Predictions of a model fitted to DFT for materials that may not exist (not first-principles results):

[ML-DFT-r2SCAN] Y₂PdCu₂ (#12): formation enthalpy = -0.45 eV/atom
[ML-r2SCAN+rVV10 with HSE06 band edges] film of CoSi₂(110) on BAs(110) (remark: this method failed a lab check): Schottky barrier height for electrons = 1.32 eV
[ML-DFT-r2SCAN] TlP₂O₄ (#62): bulk modulus = 18.5 GPa
[ML-DFT-r2SCAN] crystalline NbZrC₂–a-Al₂O₃ interface, with 7 interfacial O atoms per nm² (remark: a learned potential made the glass; this method failed a lab check): effective work function of the metal on the dielectric = 4.31 eV
[ML-r2SCAN+rVV10] LiH(100) covered by LaMg₂(100) (remark: this method failed a lab check): W_sep = 0.64 J m⁻²
[ML-DFT-r2SCAN] RbBe₂InF₈ (#12): effective mass (holes) = 14.2 mₑ
[ML-r2SCAN+rVV10] Sn₃TeS₂ (#14): bulk modulus = 25.9 GPa
[ML-r2SCAN+rVV10] KPrS₂(0001) covered by Pt(111) (remark: this method failed a lab check): W_sep = 0.50 J m⁻²
[ML-DFT-r2SCAN] WRe₄Al₄ (#139): unscreened plasma frequency = 3.51 eV
[ML-DFT-HSE06] C₁₂H₃₄Gd₂Se₂O₂₆P₄ (#2): estimated bandgap energy = 5.67 eV
[ML-r2SCAN+rVV10] bilayer GaHCl (remark: this method failed a lab check): work of separation W_sep = 0.168 J m⁻²
[ML-DFT-HSE06] RaCeCoH8Pt (Pmmm): estimated bandgap energy = 1.62 eV
[ML-HSE06 with spin–orbit coupling] In0.8125Ga0.1875As/Zn0.5Cd0.5Se on InAs(001) (remark: this method failed a lab check): hole barrier from the first layer into the second layer = 0.70 eV
[ML-DFT-HSE06] Y₃BiO₇ (#2), Cl at the O position (Cl_O) (remark: further charges may be stable): E(+1/0) - E_VBM = 2.41 eV
[ML-DFT-r2SCAN] crystalline Nb₃Ru–a-Al₂O₃ interface, with 7 interfacial O atoms per nm² (remark: a learned potential made the glass): unrelaxed work of separation = 2.15 J m⁻²
[ML-DFT-r2SCAN] Ti2Si2Sn2W3 (Cm): unscreened plasma frequency = 2.57 eV
[ML-DFT-r2SCAN] RuIn₂ (#12): formation enthalpy = -0.08 eV/atom
[ML-DFT-HSE06] Rb₄Co₂Mo₂N₇ (#2): estimated bandgap energy = 1.53 eV
[ML-r2SCAN+rVV10] Al2Zn3GaGe3Sb9 (P2221): formation enthalpy = -0.09 eV/atom
[ML-DFT-r2SCAN] CaCdVO₃Te (#11): effective mass (holes) = 2.09 mₑ
[ML-DFT-r2SCAN] La₂EuAlNi₃Ge₅ (0 0 1) surface (#72): electron work function = 2.62 eV
[ML-RPBE] Mn₄SbBi₃ (11-20) surface (#194): RPBE-calculated adsorption energy E_ads for CH₃ = 0.72 eV
[ML-RPBE] CaWO₄ (0 1 0) surface (#13): RPBE adsorption energy of H = 1.22 eV
[ML-r2SCAN+rVV10] amorphous Si₂₂.₆Zr₈Al₅.₈O₅₀.₉N₁₂.₇ (remark: a learned potential made the glass): density (d) = 3.23 g/cc
[ML-DFT-PBEsol] Rb₃Ca₈Ga₆N₈F₄ (#164): ρ(300 K) = 27.0 μΩ·cm
[ML-r2SCAN+rVV10] P63/mmc Zn(0001) on Pmc21 AlInN2(010) [wurtzite (10-10)] (remark: this method failed a lab check): W_sep = 1.69 J m⁻²
[ML-DFT-r2SCAN] FeCoIr₂ (0001) surface (#187): electron work function = 5.16 eV
[ML-r2SCAN+rVV10] Cu(111)/RhSi(110) (FeSi structure) (remark: this method failed a lab check): W_sep = 2.98 J m⁻²
[an ML model of a learned potential] amorphous Al-Ta-Si-O (cation ratio Al:Ta:Si = 45:42:13): mass per unit volume = 4.88 g/cc
[ML-DFT-r2SCAN] Ca₃Ga₂As₄ (#15), Ga–Ca antisite pair, charge: 0: energy cost of swapping two nearby atoms = 2.61 eV
[ML-r2SCAN+U] Mg₃TiO₄ (1 0 -1) surface (#13), from the bulk band edges: ionization potential = 2.18 eV
[ML-DFT-r2SCAN] amorphous Al₁₇.₂Ge₁₃.₆Ca₉.₂O₅₅.₁N₄.₈ (remark: a learned potential made the glass): ΔEf = -2.66 eV/atom